Learned estimates of DFT results for known or invented materials (not first-principles results).

Ta2Zr3Ge3 (P63/mcm, No. 193)
functional: ML-r2SCAN
transverse wave speed c_T: 2.82 km/s

Nb5Si10WAu4 (R-3m, No. 166)
functional: ML-r2SCAN
transverse wave speed c_T: 3.04 km/s

In3Sc2Ge3O5 (P3m1, No. 156)
functional: ML-r2SCAN
transverse wave speed c_T: 2.70 km/s

YMgCN3 (R3m, No. 160)
functional: ML-r2SCAN
transverse wave speed c_T: 3.12 km/s